Approximate values: calculated results with some random noise added.

For Ti interstitial migration in magnesium monoxide (MgO) (Fm-3m, cubic, rock-salt, q = +2, unpaired electrons: 2) (remark: In r2SCAN a form with the displaced host atom further from the guest, or the host further rearranged, lies up to 0.2 eV below the lowest compact form), approximate HSE06 gives the 3D migration barrier as about 0.7 eV.
Approximate r2SCAN | C on Ga's site next to Mn on Ga's site in wurtzite GaN (P63mc) | transition level ε(+2/+1) measured from the VBM | 0.5 eV
According to approximate r2SCAN, the segregation energy from bulk In<sub>0.5</sub>Al<sub>0.5</sub>P for F as an interstitial at the interface of In0.5Al0.5P on In0.5Ga0.5P(001) (0.78×10¹⁴ per cm²) equals -0.06 eV.
Note that the approximate r2SCAN three-dimensional diffusion barrier (upper limit) for Mn interstitial migration in germanium(IV) oxide (GeO<sub>2</sub>) (P3<sub>1</sub>21, trigonal, α-quartz, q = +2, unpaired electrons: 5) is 1.59 eV.
At the approximate r2SCAN level, the segregation energy from bulk GaAs for Sn replacing Al or Ga at the interface of Al<sub>0.5</sub>Ga<sub>0.5</sub>As grown on GaAs(001) (0.78×10¹⁴ atoms/cm²) is about -0.01 eV.
The short answer is that the approximate r2SCAN Gibbs energy of GB segregation for Ag alloyed with Ba (T = 750 K) is about -1.3 eV.
The approximate r2SCAN value of the dopant segregation energy (interface minus Si bulk) for Zn replacing Ge or Si at the interface between Ge and the Si(001) substrate (0.84×10¹⁴ atoms/cm²) is about -0.76 eV.
Density functional theory with approximate HSE06 puts the highest saddle-point energy for solute jumps for vacancy-mediated Al diffusion on the Sc sublattice in scandium sesquioxide (Sc<sub>2</sub>O<sub>3</sub>) (Ia-3, cubic, bixbyite, q = -3) at about 2.09 eV.
For the dopant segregation energy (interface minus Ge bulk) for Li (interstitial) at the boundary between the Si<sub>0.5</sub>Ge<sub>0.5</sub> layer and the underlying Ge(001) (1.55×10¹⁴ atoms/cm²) (remark: the alloy is an ordered stand-in), the approximate HSE06 value is -0.1 eV.
Estimated metastable transition level ε(+1/0) measured down from the CBM for F on C's site next to Mg on Si's site in 4H-SiC (P63mc) (approximate HSE06): about 1.5 eV.
The table lists the approximate r2SCAN+rVV10 with HSE06 band edges Schottky barrier height for electrons for TbAs(100)/SnO(001) (remark: this method failed a lab check: a barrier's change between two metals on one substrate; 4f levels left out) as 0.1 eV.
Next is In on Zn's site next to a vacancy of Se in zinc-blende ZnSe (F-43m), where approximate HSE06 puts the metastable transition level ε(+1/0) measured from the VBM at about 2.48 eV.
The approximate r2SCAN prediction for the pair binding energy for W<sub>Hf</sub> (q = +1) + Va<sub>Zr</sub> (q = -4) → (W<sub>Hf</sub>–Va<sub>Zr</sub>) (q = -3) (energy cost of separating the pair) of the vacancy-W pair (Va<sub>Zr</sub>–W<sub>Hf</sub>) in ordered Hf<sub>0.5</sub>Zr<sub>0.5</sub>O<sub>2</sub> (Pc, monoclinic, alloy in an ordered configuration) (remark: v_Zr can rearrange into a lower defect; a level of W_Hf–v_Zr may be missing) is about 1.05 eV.
What does approximate r2SCAN+rVV10 with HSE06 band edges give for the conduction-band edge of WS<sub>2</sub> above that of B<sub>6</sub>O of a WS<sub>2</sub>(0001)/B<sub>6</sub>O(0001) stack? 0.4 eV.
